tetragonal N2PrRh2 (space group I4/mmm, #139) was studied in ML-r2SCAN, where its bulk resistivity at room temperature equals 33 μΩ·cm.
Within ML-PBEsol + SOC, Hf2InGa5Pd2Pt (space group P-6m2) is found to have a bulk resistivity at room temperature of 33 μΩ·cm.
Mg10Al12Ga13Rh (space group P63) was studied in ML-PBEsol, where its bulk resistivity at room temperature equals 31 μΩ·cm.
orthorhombic FeGe2La8Mn (space group Amm2, #38) was studied in ML-r2SCAN, where its bulk resistivity at room temperature equals 265 μΩ·cm.
TaTh12 (space group Fm-3m) was studied in ML-PBEsol + SOC, where its bulk resistivity at room temperature equals 35 μΩ·cm.
orthorhombic CaCu6Mg6 (space group Immm, #71) was studied in ML-r2SCAN, where its bulk resistivity at room temperature equals 9 μΩ·cm.
cubic Al4MgSr (space group F-43m, #216) was studied in ML-r2SCAN, where its bulk resistivity at room temperature equals 15 μΩ·cm.
Within ML-r2SCAN, orthorhombic Al4Ge9Sr7 (space group Fmm2, #42) is found to have a bulk resistivity at room temperature of 127 μΩ·cm.
Within ML-PBEsol, tetragonal MnRu2Sn (space group P4/mmm, #123) is found to have a bulk resistivity at room temperature of 30 μΩ·cm.
Nb2NH (space group Pm) was studied in ML-r2SCAN, where its bulk resistivity at room temperature equals 24 μΩ·cm.
tetragonal Au5HfSc4 (space group P4/mmm, #123) was studied in ML-PBEsol, where its bulk resistivity at room temperature equals 31 μΩ·cm.
trigonal C7Ti3W8 (space group P-3m1, #164) was studied in ML-r2SCAN, where its bulk resistivity at room temperature equals 37 μΩ·cm.